Formula	Space group	System	Functional	Remark	Result
(1 1 0)-oriented MoNi₁₂Sn₃ surface	P4/mmm, no. 123	-	ML-DFT (r2SCAN)	-	E_ads of CO (r2SCAN) -2.17 eV
trigonal SnS₂(0001)/cubic MgSe₂(100)	-	-	ML-r2SCAN+rVV10 with HSE06 band edges	-	valence band offset (SnS₂ relative to MgSe₂) -1.28 eV
Sr₂Pt₃O₈	R-3m, no. 166	chlorine-for-oxygen substitution	ML-DD-RSH-CAM	further charges may be stable	(+1/0) thermodynamic transition level above the valence band edge 1.66 eV
amorphous Ta₀.₇Ge₀.₃O₂.₃₅	-	-	ML-r2SCAN with HSE06's shift	a learned potential made the glass; this method failed a lab check	estimated Tauc band gap 4.87 eV
Li₃Ta₈Ir₈Al₃Sn₅	Pmm2, no. 25	-	ML-DFT (r2SCAN)	-	electronic part of the relative permittivity at the r²SCAN level 17.6
Zr12In3Fe10N11	R-3m	(01-12) surface	ML-RPBE	-	DFT-RPBE adsorption energy E_ads of O -1.43 eV
monoclinic LuNbO₄(110)/hexagonal MoTe₂(0001)	-	-	ML-r2SCAN+rVV10 with HSE06 band edges	-	valence band offset (LuNbO₄ relative to MoTe₂) -1.38 eV
amorphous Si73La20Ti7 oxide	-	-	an ML model of a learned potential	-	density 3.09 g cm⁻³
orthorhombic Ca₃SiO(001)/rhombohedral InSe(0001)	-	-	ML-r2SCAN+rVV10 with HSE06 band edges	-	valence band offset (Ca₃SiO relative to InSe) 1.31 eV
cubic KF(100)/orthorhombic SrHfO₃(001)	-	-	ML-r2SCAN+rVV10 with HSE06 band edges	-	valence band offset (KF relative to SrHfO₃) -3.18 eV
amorphous Se₀.₈₁Ge₀.₁₃Sb₀.₀₆	-	-	ML-r2SCAN with HSE06's shift	a learned potential made the glass; this method failed a lab check	estimated Tauc band gap 1.57 eV
HgC₄Se₂H₄Cl₂	C2/m, no. 12	-	ML-r2SCAN+rVV10	without LO-TO splitting	highest Γ-point phonon frequency 3009 cm^-1
Ni₄CoAg₃	P4/mmm, no. 123	-	ML-DFT (r2SCAN)	-	plasma frequency 5.71 eV
In₀.₃₁₂₅Ga₀.₆₈₇₅As₀.₇₅Sb₀.₂₅–Al₀.₁₂₅In₀.₈₇₅P heterointerface, (001) orientation, at the in-plane lattice constant of In₀.₈₇₅Ga₀.₁₂₅As	-	-	ML-HSE06 with spin–orbit coupling	this method failed a lab check	valence band offset (In₀.₃₁₂₅Ga₀.₆₈₇₅As₀.₇₅Sb₀.₂₅ relative to In₀.₈₇₅Al₀.₁₂₅P) 0.63 eV
cubic KF(100)/trigonal CaMg₂Sb₂(0001)	-	-	ML-r2SCAN+rVV10 with HSE06 band edges	-	valence band offset (KF relative to CaMg₂Sb₂) -6.61 eV
K₂Pd(CN)₂	P4₂/mnm, no. 136	-	ML-hybrid DFT (HSE06)	-	estimated energy band gap 2.92 eV
AlSb₀.₁₂₅P₀.₈₇₅–Al₀.₈₇₅Ga₀.₁₂₅As₀.₈₇₅P₀.₁₂₅ heterointerface, (001) orientation, at the in-plane lattice constant of GaAs	-	-	ML-HSE06 with spin–orbit coupling	this method failed a lab check	conduction band offset (Al₀.₈₇₅Ga₀.₁₂₅As₀.₈₇₅P₀.₁₂₅ relative to AlP₀.₈₇₅Sb₀.₁₂₅) 0.38 eV
BL NiS₂	-	-	ML-r2SCAN+rVV10	this method failed a lab check	work of separation W_sep 0.448 J/m^2
V₂O₂(TaO₄)	P2₁2₁2₁, no. 19	-	ML-hybrid DFT (HSE06)	-	estimated energy band gap 1.87 eV
La₂Po₅O₁₃	I-4m2, no. 119	-	ML-hybrid DFT (HSE06)	without LO-TO splitting	highest Γ-point phonon frequency 661 cm^-1
In2Al4AsP5	Cm	(101) surface	ML-r2SCAN+rVV10	-	surface energy σ 1.01 J/m^2
amorphous Hf64Nb27Bi9 oxide	-	-	ML-r2SCAN+rVV10	a learned potential made the glass	E_form -3.31 eV atom⁻¹
Tl₃HgSb₂Se₂Cl₁₄	P-1, no. 2	-	ML-hybrid DFT (HSE06)	-	estimated energy band gap 1.28 eV
KAl(SeO4)2	C2/m	-	ML-DFT (r2SCAN)	-	hole effective mass mp* 2.69 m₀